Estimated by a model fitted to DFT

crystal, system, functional, result
monoclinic HfO2, nearest-neighbour configuration of the Ti-on-Hf substitution and Se on the O sublattice, estimated HSE06, "energy lowering upon pairing, Se_O(+6) + Ti_Hf(0) → Se_O–Ti_Hf(+6) 1.13 eV"
3C-SiC, interstitial N and Cl substituting for C side by side, ML-HSE06, pair binding energy (Cl_C(+2) + N_i(0) → Cl_C–N_i(+2)) 1.82 eV